Calculated results with some random noise added

2H-AlN, complex of C replacing a N atom and a Ge_Al substitution by approximate HSE06 → (0/-2) level measured from the valence band maximum 5.59 eV
monoclinic HfO2, extra H atom between lattice sites and Ta on the Hf sublattice on neighbouring sites by approximate HSE06 → complex binding energy for total charge 0 1.08 eV
zinc-blende InP, C atom at an interstitial site, q = +2 by approximate r2SCAN → hopping barrier for long-range diffusion (in all three dimensions) 1.21 eV
InGaZnO4 (P2/m), Sn at a Ga site paired with an O interstitial, an ordered alloy by approximate HSE06 (remark: Sn_Ga–O_i(+1) is lower with its parts further apart) → thermodynamic charge transition level (+1/-1) from the valence band 1.76 eV
4H-SiC, O on the C site beside B in place of one C atom by approximate HSE06 → binding energy of the complex formed via B_C(-1) + O_C(0) → B_C–O_C(-1) 0.94 eV
bulk 2H-MoS2, O on S's site next to W on Mo's site by approximate HSE06 → equilibrium binding energy at mid-gap 0.25 eV
Hf0.5Zr0.5O2 in hafnia's polar orthorhombic form, with Hf and Zr in alternate (001) planes, Sc on Hf's site next to a vacancy of O by approximate HSE06 → binding energy (positive if they attract) (Sc_Hf(-1) + v_O(0) → Sc_Hf–v_O(-1)) -0.2 eV
diamond (C), Be occupying one C site paired with Be at a site normally held by C at nearest-neighbour distance by approximate HSE06 → charge-neutral pair binding energy 2.54 eV
diamond cubic Si, 1NN complex of one C atom in an interstitial position with C at an interstitial site by approximate HSE06 → binding energy in the neutral charge state 3.32 eV
α-quartz SiO2 (P3221), complex of hafnium on the silicon site and a hafnium atom occupying a silicon site by approximate HSE06 → binding energy of the complex formed via Hf_Si(0) + Hf_Si(0) + h⁺ → Hf_Si–Hf_Si(+1) 0.42 eV
beta-Si3N4 (P63/m), 1NN complex of substitutional Ti on the Si site with the C_N substitutional defect by approximate HSE06 → 0/-1 ionization level above the VBM 1.39 eV
C-type Y2O3, zinc replacing an yttrium atom by approximate HSE06 → CBM-referenced depth of ε(0/-1) 5.1 eV
diamond-cubic Ge (Fd-3m), Ge vacancy beside Al replacing a Ge atom by approximate HSE06 → binding energy of the pair in charge state -3 0.57 eV
wurtzite GaN, Zn on Ga's site next to interstitial Li by approximate HSE06 → binding energy for E_F pinned at the valence band's top 0.76 eV
HfSiO4 (I41/amd), Y_Hf substitution beside aluminum replacing a silicon atom by approximate HSE06 → pair binding energy at total charge -1 0.12 eV
zinc-blende GaAs (F-43m), N on As's site next to S on As's site by approximate HSE06 → binding energy, neutral complex from neutral partners -0.02 eV
A-La2O3, Al_La-Y_La complex by approximate HSE06 → Fermi-level-dependent binding energy at mid-gap -0.65 eV
bulk hexagonal BN, N vacancy in the first coordination shell of Mg on the B sublattice by approximate HSE06 → binding energy associated with Mg_B(0) + v_N(+1) → Mg_B–v_N(+1) 3.71 eV
monoclinic ZrO2, nearest-neighbour pair of Hf occupying one Zr site and the Ga-on-Zr substitution by approximate HSE06 → ε(0/-1) referenced to the valence band edge 1.45 eV
wurtzite ZnO (P63mc), Cl atom occupying an O site paired with a F_O substitution by approximate HSE06 → binding energy (positive if they attract) (Cl_O(+1) + F_O(+1) → Cl_O–F_O(+2)) -0.51 eV
rutile GeO2, complex of a vacant O site and a H_i interstitial by approximate HSE06 (remark: the atom fills the vacancy) → (+3/+1) level measured from the valence band maximum 1.74 eV
sapphire (Al2O3), C_Al-Hf_Al pair by approximate HSE06 (remark: C_Al–Hf_Al(0) has rearranged away from the named sites; C_Al–Hf_Al(-2) has rearranged away from the named sites) → E(0/-2) − E_VBM 6.1 eV
β-Ga2O3, vacant Ga site beside a Be atom occupying a Ga site by approximate HSE06 (remark: Be_Ga–v_Ga(-4) may not be converged; Be_Ga–v_Ga can rearrange into a lower defect) → depth of the -3/-4 level below the CBM 1.34 eV
zircon-type ZrSiO4, interstitial H atom in the first coordination shell of P at a site normally held by Si by approximate HSE06 → E(+2/0) − E_VBM 4.55 eV